Cd in Pt at 600 K by ML-r²SCAN -> segregation free energy at grain boundaries (ΔF_seg) -0.20 eV
F2K (I4/mmm) by ML-r²SCAN -> hole effective mass m_p* 7.6 m_0